Machine-learning estimates, not calculations

A-La2O3, Ca_La substitutional defect as a nearest neighbour of a vacant O site; surrogate HSE06; binding energy (Fermi level at mid-gap): 0.52 eV
wurtzite AlN, complex of Te occupying one N site and Zr occupying one Al site at nearest-neighbour separation; ML-estimated HSE06 (remark: shallow levels aren't counted); ε(+4/+3) above the valence band maximum: 0.01 eV